| Formula | Space group | Theory | Result |
|---|---|---|---|
| AlMn₃TiMgO₉ | Pnnm, no. 58 | ML-r2SCAN+U | largest local moment 3.54 μ_B |
| BS4 | C2/c | ML-r2SCAN+rVV10 | energy separation ΔE to the next valence band 0.086 eV |